Estimates, from a fitted model

Table. ML-estimated total thermal conductivity [W/(cm K)].
CaAsSnS3F 0.0095
CeOGaS2 0.0169
Si2Sb3Rh3O16 0.110
Fe5O12Yb3 0.052
Mg0.2Zn0.8Se (space group P63mc) 0.0408
Ru0.92Ir0.08O2 (space group Pa-3) 0.191
CdMn2(AsO4)2 0.0245
Fe2HfMoO6 0.0347
Nd3Al5O12 0.083
Nd10Tm9S27 0.0142
Cr5Al2P (space group I4/mcm) 0.053
SrSiAg23As3Se22 0.00213
Fe1.98Mg0.02SiO4 0.0297
Sm1.98Ca0.02S3 0.0163
Li0.74InAg0.26Se2 0.0191
NdHO2 0.0306